Values estimated by a neural network for materials that may not exist (not calculations).

ML-DFT (r2SCAN) gives CuZnScO3 in R3m a hole effective mass mp* of 3 m_e.
ML-DFT (r2SCAN) predicts that Hg2TlKF8 in #10 has a hole effective mass mp* of 5 m_e.
ML-HSE06+SOC predicts that Ac4Bi6Se10S5 in P21/m has a hole effective mass mp* of 0.8 m_e.
ML-DFT (r2SCAN) gives LuHo2O2F5 in #62 a hole effective mass mp* of 3 m_e.
ML-r2SCAN+rVV10 predicts that GaLa5Te8 in #82 has a hole effective mass mp* of 0.8 m_e.
ML-DFT (r2SCAN) gives Nb4Ca5O15 in #164 a hole effective mass mp* of 3.2 m_e.
ML-r2SCAN+U gives K3CoO3 in R-3 a hole effective mass mp* of 26 m_e.
ML-r2SCAN+rVV10 predicts that Li3InAl2Te6 in I-4 has a hole effective mass mp* of 0.9 m_e.